Formula; Symmetry; System; Method; Remark; Result
orthorhombic Pb₃O₂Br₂; Pnma, No. 62; -; ML-r2SCAN; -; bulk modulus 19.4 GPa
Y₂BiO₂ (001) (I4/mmm) contact to InPO₄ (011) (Cmcm); -; -; ML-r2SCAN+rVV10 with HSE06 band edges; this method failed a lab check; electron barrier 0.84 eV
CaO–Bi₂O₃ glass (78 mol% CaO, 22 mol% Bi₂O₃); -; -; ML-r2SCAN with HSE06's shift; "a learned potential made the glass; this method failed a lab check"; predicted Tauc gap 3.19 eV
tetragonal CuFr₅O₂Te; P4/mmm, No. 123; -; ML-r2SCAN+rVV10; -; shear modulus 7.7 GPa
Ga (010) on a berlinite-structured GaPO₄ (011̄2) substrate; -; -; ML-r2SCAN+rVV10 with HSE06 band edges; -; electron barrier 2.38 eV
Ga₆Ge₁₆As₁₁Se₃₇S₃₀ glass (at.%); -; -; an ML model of a learned potential; -; density 3.54 g/cm³
tetragonal Rh₂RuNi₂F₁₈; P4̄, No. 81; -; ML-r2SCAN+U; -; hole mass 21.2 m_e
Hf₀.₇₇B₀.₁₂Si₀.₁₁O₁.₅₃N₀.₂₇ glass; -; -; ML-r2SCAN+rVV10; a learned potential made the glass; Young's modulus 138 GPa
tetragonal Cd₄Zn₂Te₃Se₃; P4̄m2, No. 115; -; ML-r2SCAN+rVV10; -; electron effective mass 0.110 electron masses
Al (100) (Fm3̄m) contact to LaCuO₂ (011̄2) (R3̄m); -; -; ML-r2SCAN+rVV10 with HSE06 band edges; this method failed a lab check; electron barrier 1.06 eV
monoclinic VB₄; C2/c, No. 15; -; ML-HSE06; -; predicted band gap 0.00 eV
MgPdO4·H2O; P-1; interstitial H; ML-HSE06; further charges may be stable; transition level above valence band (+1/0) 1.59 eV
orthorhombic Ti₃Zr₂Ge₅O₁₅; Pmm2, No. 25; -; ML-r2SCAN; -; electron effective mass 3.9 electron masses
cubic Fe₁₃As₃; Pm3̄m, No. 221; (211)-oriented surface; an ML model of the study of adsorption in HSE06+D4 (starting from r2SCAN's structures); -; adsorption energy of CO by HSE06+D4 -2.04 eV
monoclinic BiIr₂Ti₂Sb; Pm, No. 6; Te atom occupying a Sb lattice site; ML-HSE06; further charges may be stable; transition level above valence band (+1/0) 1.31 eV
cubic IrEuLiH₆; F4̄3m, No. 216; -; ML-r2SCAN and r2SCAN+rVV10; -; static dielectric constant 12.7
trigonal La₂Ba₃O₆; P3̄m1, No. 164; -; ML-r2SCAN; -; electronic permittivity by r2SCAN 4.00
Ge₀.₄₆Y₀.₃Al₀.₂₄O₁.₁₉N₀.₃₆ glass; -; -; ML-r2SCAN; a learned potential made the glass; formation energy -2.42 eV/atom
Si/Si₀.₀₉₃₇₅Ge₀.₉₀₆₂₅, (001) orientation, at the in-plane lattice constant of Si₀.₂₅Ge₀.₇₅; -; -; ML-HSE06 + spin-orbit coupling; this method failed a lab check; electron barrier from the first layer into the second 0.74 eV
Re (101̄0)–1L-GaTe interface; -; -; ML-r2SCAN+rVV10; -; unrelaxed work of separation 1.98 J/m²
As₃₉Te₄₇S₁₄ glass (at.%); -; -; an ML model of a learned potential; -; density 4.97 g/cm³
tetragonal Cd₂GeTe₄; I4̄, No. 82; neutral missing Te atom, Te-rich; ML-r2SCANh; -; formation energy 1.69 eV
rhombohedral Bi₄O₃; R3̄m, No. 166; Bi–O exchange defect, charge: 0; ML-r2SCAN+rVV10; -; energy to exchange two nearby atoms 2.55 eV
trigonal AgCdNaO₂; P3̄m1, No. 164; -; ML-HSE06; -; predicted band gap 1.58 eV
HfGe₂ (021) (Cmcm) contact to Ca₃PN (110) (Pm3̄m); -; -; ML-r2SCAN+rVV10 with HSE06 band edges; this method failed a lab check; electron barrier 1.41 eV
orthorhombic Cd₂GeP₄; Pnma, No. 62; Te atom occupying a P lattice site; ML-HSE06; further charges may be stable; transition level above valence band (0/-1) 1.20 eV
rhombohedral ZrTlSe₂; R3̄m, No. 166; (101̄4)-oriented surface; ML-r2SCAN; -; work function 3.66 eV
orthorhombic Sn₆GeTe₅PbSe₃; Aea2, No. 41; -; ML-HSE06; -; predicted band gap 0.36 eV
tetragonal Ta₃TiC; P4/nmm, No. 129; (001)-oriented surface; ML-r2SCAN; -; surface energy 2.30 J/m²
Ge₁₈Si₂₅S₅₇ glass (at.%); -; -; ML-r2SCAN with HSE06's shift; "a learned potential made the glass; this method failed a lab check"; predicted Tauc gap 2.24 eV
Si4Ag8Te3Se9; P-62m; -; ML-r2SCAN+rVV10; -; formation energy -0.21 eV per atom
orthorhombic Li₅AsO; Ama2, No. 40; (001)-oriented surface, from the bulk band edges; ML-r2SCAN; -; ionization energy 2.99 eV